Estimates from a network trained on simulations (not calculations):

At the ML-r2SCAN+rVV10 level, GdBa2BrNCl4 (P-1, #2) shows an electron effective mass m* of 19.3 m0.